# Neural-network predictions for possibly hypothetical materials

Ta2CoCu (P4/mmm) by ML-r2SCAN -> lowest plasma frequency ωp 3.3 eV
CoSn4Ga5 (P4/mmm) by ML-r2SCAN -> lowest plasma frequency ωp 5.2 eV
Fe4Au3Pt2 (C2/m) by ML-r2SCAN -> lowest plasma frequency ωp 4.8 eV
Pt13Sr3 (Amm2) by ML-r2SCAN -> lowest plasma frequency ωp 2.9 eV